Properties predicted by machine learning for materials that may not exist (not simulated directly).

[ML-DFT (r2SCAN)] Ge2Sb2S5 (No. 164), (0001) slab: hydrogen adsorption energy calculated with the r²SCAN functional = 0.89 eV
[an ML model of the study of adsorption in HSE06 (starting from r²SCAN's structures)] NdRu3B2 (No. 191), (0001) slab: ΔE_N* (HSE06) = -1.27 eV